Output of a DFT surrogate (not first-principles results):

ML-HSE06+SOC gives GaP/In0.3125Al0.6875As0.8125P0.1875 on AlP(110) (remark: this method failed a lab check) an electron barrier from the first layer into the second of -0.6 eV.
ML-r²SCAN+rVV10 predicts that YBr<sub>3</sub> (2L) (remark: this method failed a lab check) has a work of separation of 0.16 J/m².
ML-HSE06+SOC predicts that the ZnO/Al<sub>0.1875</sub>Ga<sub>0.8125</sub>N heterojunction on GaN(10−10) (remark: this method failed a lab check) has a hole barrier from the first layer into the second of 0.2 eV.
ML-r2SCAN meta-GGA gives HfRh6Sb [P4/mmm] a bulk modulus of 233 GPa.
ML-r²SCAN+rVV10 predicts that Ag(001) on a VSi-terminated A15-type V<sub>3</sub>Si(001) substrate (remark: this method failed a lab check) has a work of separation of 2.6 J/m².
ML-r2SCAN meta-GGA predicts that C<sub>2</sub>OsRe<sub>4</sub> [P6<sub>3</sub>/mmc, hexagonal] has a shear modulus of 249 GPa.
ML-r2SCAN meta-GGA gives Ag<sub>4</sub>Ca<sub>2</sub>Ga<sub>3</sub> [P-3m1, trigonal] a plasma frequency of 5.0 eV.
ML-r2SCAN meta-GGA predicts that Al<sub>5</sub>B<sub>3</sub>Cu<sub>6</sub>Hg<sub>5</sub>Te<sub>20</sub> [I-4, tetragonal] has a mean lattice thermal conductivity with one isotope of each element at 300 K by the Boltzmann equation in r2SCAN of 1.3 W/(m K).
ML-r2SCAN meta-GGA predicts that Y2MgO4 [P-3m1] has a mean electron mass of 0.7 electron masses.
ML-r2SCAN meta-GGA gives a (100) slab of CsCl-type AuSc a work function of 4.3 eV.
ML-r2SCAN meta-GGA gives V8Si9As7 [P4mm] a resistivity at 300 K of 45 μΩ cm.
ML-r2SCAN meta-GGA gives non-crystalline Ti<sub>59</sub>W<sub>41</sub> (remark: a learned potential made the glass) a density of 10.3 g/cm³.
ML-r²SCAN+rVV10 predicts that TiO<sub>2</sub>–ZrO<sub>2</sub>–Ta<sub>2</sub>O<sub>5</sub> glass (72.5 mol% TiO<sub>2</sub>, 23.8 mol% ZrO<sub>2</sub>, 3.6 mol% Ta<sub>2</sub>O<sub>5</sub>) (remark: a learned potential made the glass) has a density of 4.7 g/cm³.
ML-r2SCAN meta-GGA predicts that amorphous Si64Co22Ge14 oxide (remark: a learned potential made the glass) has a static dielectric constant of 5.0.
ML-r2SCAN meta-GGA predicts that CaMo<sub>3</sub>O<sub>8</sub> [Amm2, orthorhombic] has a shear modulus of 100 GPa.
ML-HSE06 hybrid DFT gives the point defect Rh<sub>Ir</sub> in IrO<sub>6</sub>Sr<sub>4</sub> [R-3c, rhombohedral] (remark: further charges may be stable) a transition level above valence band (+1/0) of 0.2 eV.